Surrogate-model predictions

Q: What does surrogate r2SCAN+rVV10 give for P63/mcm Ti5Si3(10-10) on Pm-3m TlCl(100) (remark: this method failed a lab check: work of separation)?
A: The interfacial work of separation is 1.03 J/m2.

Task: estimate the surrogate r2SCAN+rVV10 result for rock-salt KF(100) with a cubic PdCu3(111) overlayer (remark: this method failed a lab check: work of separation).
Answer: interfacial work of separation 0.35 J/m2

Q: What does surrogate r2SCAN+rVV10 give for tetragonal Cr5B3(001) with a body-centered tetragonal In(001) overlayer?
A: The interfacial work of separation is 3.02 J/m2.

Q: What does surrogate r2SCAN+rVV10 give for tetragonal PtS(110) with a trigonal MgBe2N2(0001) overlayer?
A: The interfacial work of separation is 0.88 J/m2.

Task: estimate the surrogate r2SCAN+rVV10 result for fcc Ac(100) with a cubic BaMoO3(100) overlayer.
Answer: interfacial work of separation 2.92 J/m2

Task: estimate the surrogate r2SCAN+rVV10 result for hexagonal LaBr3(10-10) with a hexagonal FeSn(0001) overlayer (remark: this method failed a lab check: work of separation).
Answer: interfacial work of separation 0.42 J/m2

Q: What does surrogate r2SCAN+rVV10 give for rhombohedral CuInO2(01-12) with a fcc Cu(110) overlayer (remark: this method failed a lab check: work of separation)?
A: The interfacial work of separation is 1.51 J/m2.

Q: What does surrogate r2SCAN+rVV10 give for PuBr3-type DyCl3(010) with a fcc Cu(111) overlayer (remark: this method failed a lab check: work of separation)?
A: The interfacial work of separation is 0.58 J/m2.

Task: estimate the surrogate r2SCAN+rVV10 result for NaCl-type HoS(100) with an orthorhombic ScGe2(001) overlayer.
Answer: interfacial work of separation 1.42 J/m2

Q: What does surrogate r2SCAN+rVV10 give for cubic TlBr(110) with a B2 HoRh(111) overlayer (remark: this method failed a lab check: work of separation)?
A: The interfacial work of separation is 1.42 J/m2.

Q: What does surrogate r2SCAN+rVV10 give for trigonal CaSb2O6(10-11) with an orthorhombic Pt3Ge2(100) overlayer (remark: this method failed a lab check: work of separation)?
A: The interfacial work of separation is 1.35 J/m2.

Q: What does surrogate r2SCAN+rVV10 give for rhombohedral BaTiO3(11-20) with a hexagonal Sc5Ge3(10-10) overlayer (remark: this method failed a lab check: work of separation)?
A: The interfacial work of separation is 2.35 J/m2.